amorphous Al50Si38Ge12 oxide was studied in ML-r2SCAN meta-GGA (remark: a learned potential made the glass), where its zero-frequency dielectric constant equals 6.16.
Within ML-r2SCAN meta-GGA, amorphous Hf48In27Zr25 oxynitride with 42% N (remark: a learned potential made the glass) is found to have a zero-frequency dielectric constant of 24.5.
Within ML-r2SCAN meta-GGA, a-Ge50S28Se22 (remark: a learned potential made the glass) is found to have a zero-frequency dielectric constant of 18.5.
Within ML-r2SCAN meta-GGA, amorphous 36.9In2O3-46.2SiO2-16.9Ga2O3 (mol%) (remark: a learned potential made the glass) is found to have a zero-frequency dielectric constant of 10.9.
amorphous Sn60Ge25Sb15 oxide was studied in ML-r2SCAN meta-GGA (remark: a learned potential made the glass), where its zero-frequency dielectric constant equals 13.2.
Within ML-r2SCAN meta-GGA, a-Si0.75Zr0.25O1.455N0.364 (remark: a learned potential made the glass) is found to have a zero-frequency dielectric constant of 7.7.
amorphous Zn61Al28Nb11 oxide was studied in ML-r2SCAN meta-GGA (remark: a learned potential made the glass), where its zero-frequency dielectric constant equals 13.0.
amorphous Ge65Te35 oxide was studied in ML-r2SCAN meta-GGA (remark: a learned potential made the glass), where its zero-frequency dielectric constant equals 10.1.
Within ML-r2SCAN meta-GGA, a-Bi17Te45Se33S5 (remark: a learned potential made the glass) is found to have a zero-frequency dielectric constant of 30.9.
Within ML-r2SCAN meta-GGA, a-N56Mo44 (2.627 g/cm3) (remark: a learned potential made the glass) is found to have a zero-frequency dielectric constant of 17.4.
amorphous 30.7B2O3-57.1HfO2-12.1Al2O3 (mol%) was studied in ML-r2SCAN meta-GGA (remark: a learned potential made the glass), where its zero-frequency dielectric constant equals 10.2.
Within ML-r2SCAN meta-GGA, amorphous 71.8CaO-19.2Ta2O5-9Al2O3 (mol%) (remark: a learned potential made the glass) is found to have a zero-frequency dielectric constant of 14.2.
amorphous 77.1SiO2-11.7Al2O3-11.2CaO (mol%) was studied in ML-r2SCAN meta-GGA (remark: a learned potential made the glass), where its zero-frequency dielectric constant equals 5.28.
Within ML-r2SCAN meta-GGA, a-Na46N34H20 (2.262 g/cm3) (remark: a learned potential made the glass) is found to have a zero-frequency dielectric constant of 10.3.
Within ML-r2SCAN meta-GGA, amorphous 53.6TiO2-11.7Al2O3-20.1SiO2-14.5HfO2 (mol%) (remark: a learned potential made the glass) is found to have a zero-frequency dielectric constant of 15.3.
Within ML-r2SCAN meta-GGA, amorphous 82.4SiO2-14.7La2O3-2.9B2O3 (mol%) (remark: a learned potential made the glass) is found to have a zero-frequency dielectric constant of 8.2.
a-SnO0.918N0.721 was studied in ML-r2SCAN meta-GGA (remark: a learned potential made the glass), where its zero-frequency dielectric constant equals 21.6.
amorphous 83.6SiO2-5.8Al2O3-10.6TiO2 (mol%) was studied in ML-r2SCAN meta-GGA (remark: a learned potential made the glass), where its zero-frequency dielectric constant equals 4.61.
Within ML-r2SCAN meta-GGA, a-Ge52Sb12Te36 (remark: a learned potential made the glass) is found to have a zero-frequency dielectric constant of 30.9.
amorphous Zn58Sn24Si18 oxide was studied in ML-r2SCAN meta-GGA (remark: a learned potential made the glass), where its zero-frequency dielectric constant equals 11.8.
a-As22Ga23S55 was studied in ML-r2SCAN meta-GGA (remark: a learned potential made the glass), where its zero-frequency dielectric constant equals 10.7.
Within ML-r2SCAN meta-GGA, a-As6S52Ga42 (remark: a learned potential made the glass) is found to have a zero-frequency dielectric constant of 11.0.
amorphous 20.7Al2O3-37.3SiO2-29.3TiO2-12.7La2O3 (mol%) was studied in ML-r2SCAN meta-GGA (remark: a learned potential made the glass), where its zero-frequency dielectric constant equals 12.4.
Within ML-r2SCAN meta-GGA, amorphous 88TeO2·12SiO2 (remark: a learned potential made the glass) is found to have a zero-frequency dielectric constant of 20.2.
amorphous Ti69Sn28Ge3 oxide was studied in ML-r2SCAN meta-GGA (remark: a learned potential made the glass), where its zero-frequency dielectric constant equals 23.1.
amorphous Ti43Zr43Lu10Si4 oxide was studied in ML-r2SCAN meta-GGA (remark: a learned potential made the glass), where its zero-frequency dielectric constant equals 23.3.
amorphous Zn32Ge29Si25Al14 oxide was studied in ML-r2SCAN meta-GGA (remark: a learned potential made the glass), where its zero-frequency dielectric constant equals 7.9.
a-Ge31As18Te15Se36 was studied in ML-r2SCAN meta-GGA (remark: a learned potential made the glass), where its zero-frequency dielectric constant equals 14.6.
a-Si66N11H18O5 (2.303 g/cm3) was studied in ML-r2SCAN meta-GGA (remark: a learned potential made the glass), where its zero-frequency dielectric constant equals 13.0.
Within ML-r2SCAN meta-GGA, amorphous C84Ca11Al5 oxynitride with 5% N (remark: a learned potential made the glass) is found to have a zero-frequency dielectric constant of 5.90.
Within ML-r2SCAN meta-GGA, amorphous 41.8Y2O3-49.6SiO2-8.5TiO2 (mol%) (remark: a learned potential made the glass) is found to have a zero-frequency dielectric constant of 13.5.
amorphous 93.6ZnO-6.4La2O3 (mol%) was studied in ML-r2SCAN meta-GGA (remark: a learned potential made the glass), where its zero-frequency dielectric constant equals 14.3.